These calculated values have been blurred a little, so none is exact.

Approximate r2SCAN+rVV10 puts the work of separation for bilayer NbOBr₂ at about 0.53 J/m^2.
The work of separation for I4/mcm Ir3Si(001) on Cmcm ZrSi2(010), according to approximate r2SCAN+rVV10, is about 6.13 J/m^2.
Estimated work of separation for Fm-3m LaS(100) on Pm-3m Ti3AlC(100) (approximate r2SCAN+rVV10): 2.04 J/m^2.
When a Rb₃AuO (110)/KNdTe₂ (101̄4) junction is treated with approximate r2SCAN+rVV10, the work of separation is 0.6 J/m^2.
